Q: What does ML-r2SCAN+rVV10 with HSE06 band edges give for monolayer Bi2Te3 on Hf(0001) (remark: this method failed a lab check)?
A: The n-type barrier height is -0.7 eV.

Task: estimate the ML-r2SCAN and r2SCAN+rVV10 result for InSbSiSe₅ (Cmce, #64).
Answer: ε_inf 9

Task: estimate the ML-r2SCAN+U+rVV10 result for MnInSnF₈ (P-1, #2).
Answer: bulk modulus K 35 GPa

Q: What does ML-r2SCAN give for the Cu₃Se₂/Ga₂AsSb (001) metal-semiconductor junction?
A: The γ_int is 0.2 J m-2.